Learned estimates of DFT results for materials that may not exist.

- Ca2Ga2Bi (space group P4/mbm): ML-r2SCAN+rVV10 −ε_1/ε_2 at 633 nm 0.29
- CaPtY2 (space group Cmcm, #63): ML-r2SCAN −ε_1/ε_2 at 633 nm 0.32
- Mo2Mg3Ni2 (space group C2/m): ML-r2SCAN −ε_1/ε_2 at 633 nm 0.04
- Ba2NSbSn (space group P4/mmm, #123): ML-r2SCAN −ε_1/ε_2 at 633 nm 0.17
- Hf3MgPt (space group C2/m): ML-r2SCAN −ε_1/ε_2 at 633 nm 0.07
- CaMg2Zn (space group Cmcm, #63): ML-r2SCAN −ε_1/ε_2 at 633 nm 1.05
- Cu2GaGe4Hf5Si (space group P-6m2, #187): ML-r2SCAN −ε_1/ε_2 at 633 nm 0.00
- Ir3Zn (space group Imm2, #44): ML-r2SCAN −ε_1/ε_2 at 633 nm 0.13
- LaScAgPd (space group F-43m): ML-r2SCAN −ε_1/ε_2 at 633 nm 0.15
- AuRe2Ti3 (space group P4/mmm, #123): ML-r2SCAN −ε_1/ε_2 at 633 nm 0.00
- Cu3Pt2Sr (space group P6/mmm, #191): ML-r2SCAN −ε_1/ε_2 at 633 nm 0.34
- Ho3Pt4 (space group R-3): ML-r2SCAN −ε_1/ε_2 at 633 nm 0.10
- AuCuHf4 (space group P4/mmm, #123): ML-r2SCAN −ε_1/ε_2 at 633 nm 0.00
- Ca2Cu3Ga5 (space group P-3m1, #164): ML-r2SCAN −ε_1/ε_2 at 633 nm 0.79
- Mn15CuAs4Pd (space group R-3m): ML-r2SCAN −ε_1/ε_2 at 633 nm 0.01
- AgCa4Pt3 (space group R-3m, #166): ML-r2SCAN −ε_1/ε_2 at 633 nm 0.76
- Al2ScSn2 (space group Cmcm, #63): ML-r2SCAN −ε_1/ε_2 at 633 nm 0.45
- Au2Ca3Pb3 (space group P-62m, #189): ML-r2SCAN −ε_1/ε_2 at 633 nm 0.80
- MoNbRh3Ti7 (space group Pmmm, #47): ML-r2SCAN −ε_1/ε_2 at 633 nm 0.13
- InGa (space group Pbcm): ML-r2SCAN −ε_1/ε_2 at 633 nm 1.44
- Y2ScGaO (space group P4/mmm): ML-r2SCAN −ε_1/ε_2 at 633 nm 0.12
- LaIrMg2 (space group Cmcm): ML-r2SCAN −ε_1/ε_2 at 633 nm 0.07
- MgAg6Sn (space group P4/mmm): ML-r2SCAN −ε_1/ε_2 at 633 nm 1.80
- In15Pd2Y2 (space group R-3m, #166): ML-r2SCAN −ε_1/ε_2 at 633 nm 0.62